single-layer GaSe/Co(0001) by ML-r2SCAN+rVV10 → W_ad (unrelaxed) 0.81 J m-2
AgK2Mo6O24Tl3 (#1) by ML-r²SCAN → effective mass of a hole (m*_h) 17.5 m_0
Cu3NbPd4 (#215), pair of Cu_Nb and Nb_Cu antisite defects, charge: 0 by ML-r²SCAN → formation energy of a close antisite pair 0.39 eV
Ca2GeS3 (#71) by ML-r²SCAN → m_e* 0.253 m_0
GdLa3P4S4 (#1), (101) surface by ML-r²SCAN → valence band maximum below the vacuum level 4.47 eV
AlNi12VZn2 (#139), (111) surface by ML-r²SCAN → work function φ 4.83 eV
a-Si0.75Ba0.25O0.751N0.666 by ML-r2SCAN+rVV10 (remark: a learned potential made the glass) → energy of formation ΔE_f -2.16 eV atom⁻¹
C2/m As2Te3(100) on P-3m1 CaMg2Sb2(0001) by ML-r2SCAN+rVV10 with HSE06 band edges → barrier height for holes going from As2Te3 to CaMg2Sb2 -0.78 eV
C15H14O3 (#7) by ML-r2SCAN+rVV10 → m_e* 7.2 m_0
Mn2Ga5 on Ga2AsSb(110) by ML-r2SCAN with HSE06 band edges (remark: this method failed a lab check) → electron Schottky barrier 0.16 eV
junction between InxGa1−xN (x = 0.25) and AlxGa1−xN (x = 0.9375) on AlN(0001) by ML-HSE06 + spin-orbit coupling (remark: this method failed a lab check) → barrier height for holes going from In0.25Ga0.75N to Al0.9375Ga0.0625N 1.16 eV
Ag2BaSnTe4 (#121), (110) surface by ML-r²SCAN → surface energy 0.29 J m-2